{"formula": "Sc6IrO12", "sg": "R-3", "xc": "ML-hybrid DFT (HSE06)", "electronic dielectric constant": 5.19}
{"formula": "In2Ti2O7", "sg": "C2/m", "case": "Pm on In's site", "xc": "ML-r2SCAN with HSE06 band edges", "remark": "further charges may be stable; 4f levels left out", "(0/+1) defect level above the top of the valence band [eV]": 0.90}
{"formula": "In(101) on top of BaWO4(101)", "xc": "ML-r2SCAN+rVV10", "remark": "this method failed a lab check", "reversible work per unit area to separate the interface into two free surfaces [J/m^2]": 0.40}
{"formula": "Y12Zn4NO", "sg": "R3", "xc": "ML-DFT (r2SCAN)", "remark": "without LO-TO splitting", "highest-frequency Γ mode without LO–TO splitting [1/cm]": 368}
{"formula": "CuZn2O3", "sg": "R-3m", "case": "Zn migration by the interstitial mechanism, charge: 2, path: the easiest", "xc": "ML-r2SCAN on a learned potential's paths", "diffusion barrier [eV]": 0.42}
{"formula": "Cmc21 Si2N2O(110) on top of P4/nmm CaHI(001)", "xc": "ML-r2SCAN+rVV10 with HSE06 band edges", "hole barrier from Si2N2O into CaHI [eV]": -0.22}
{"formula": "BaSr2MgTe4", "sg": "Cmcm, No. 63", "xc": "ML-r2SCAN+rVV10", "electron effective mass [m0]": 0.45}
{"formula": "AcThO2N (0001) surface", "sg": "P-3m1, No. 164", "case": "from the bulk band edges", "xc": "ML-DFT (r2SCAN)", "ionization potential (IP) [eV]": 3.90}
{"formula": "Fd-3m Ge(100) with a P63/mmc PtSn(10-10) overlayer, fit 4", "xc": "ML-r2SCAN+rVV10", "remark": "this method failed a lab check", "work per unit area to separate the interface into two free surfaces [J/m^2]": 1.68}
{"formula": "HfIn15", "sg": "Pnma, No. 62", "xc": "ML-DFT (r2SCAN)", "estimated band gap Eg [eV]": 0.00}
{"formula": "FeCoGe4 (110) surface", "sg": "I422, No. 97", "xc": "ML-DFT (r2SCAN)", "workfunction [eV]": 4.66}
{"formula": "ordered Mg3As0.5P1.5", "sg": "P1, No. 1", "case": "for T = 300 K", "xc": "ML-r2SCAN+rVV10", "isotopically pure lattice thermal conductivity [W/(m K)]": 2.84}
{"formula": "SiO2/HfO2 (amorphous, oxide dipole layer with Bi/Te = 50/50)", "xc": "ML-DFT (r2SCAN)", "remark": "a learned potential made the glass; this method failed a lab check; the HfO2 is largely crystalline", "Vt shift [V]": -0.719}
{"formula": "C2/m Gd3BiO3(001) with a Pnma PdGe(101) overlayer", "xc": "ML-r2SCAN+rVV10", "remark": "this method failed a lab check", "work per unit area to separate the interface into two free surfaces [J/m^2]": 1.48}
{"formula": "CsRh2F7", "sg": "C2/c, No. 15", "case": "H at an interstitial site", "xc": "ML-r2SCAN with HSE06 band edges", "remark": "further charges may be stable", "(-1/0) defect level above the top of the valence band [eV]": 2.82}
{"formula": "NaYO3", "sg": "R-3, No. 148", "xc": "ML-DFT (r2SCAN)", "electronic dielectric constant": 3.06}
{"formula": "Ta6Mo (31-1) surface", "sg": "C2/m, No. 12", "xc": "ML-r2SCAN+rVV10", "workfunction [eV]": 4.87}
{"formula": "Sr4Ca11CdO16", "sg": "I4/mmm, No. 139", "xc": "ML-DFT (r2SCAN)", "estimated band gap Eg [eV]": 3.53}
{"formula": "Ho2MoC2 (100) surface", "sg": "P42/mnm, No. 136", "xc": "ML-DFT (r2SCAN)", "F adsorption energy (r2SCAN) [eV]": -3.46}
{"formula": "SnBeSe2", "sg": "P-4m2, No. 115", "case": "missing Sn atom, at the allowed chemical potentials that minimize its formation energy", "xc": "ML-r2SCAN+rVV10 with HSE06 band edges", "remark": "further charges may be stable", "defect formation energy E^f for a mid-gap Fermi level [eV]": -0.10}
{"formula": "SrDySbAsPd2", "sg": "C2/m, No. 12", "xc": "ML-DFT (r2SCAN)", "unscreened plasma frequency [eV]": 2.87}
{"formula": "I-42m Ag2ZnSnS4(103) with a P63/mmc Sr(0001) overlayer", "xc": "ML-r2SCAN+rVV10 with HSE06 band edges", "remark": "this method failed a lab check", "Schottky barrier Φn [eV]": 0.13}
{"formula": "Pm-3m NbO(110) on Pm-3m BaSnO3(110), fit 3", "xc": "ML-r2SCAN+rVV10", "remark": "this method failed a lab check", "work per unit area to separate the interface into two free surfaces [J/m^2]": 2.63}
{"formula": "Ho2Zr3Ti3Co2Ir2 (001) surface", "sg": "I4122, No. 98", "xc": "an ML model of the study of adsorption in HSE06+D4 (starting from r2SCAN's structures)", "HSE06-D4 adsorption energy of CO [eV]": -3.43}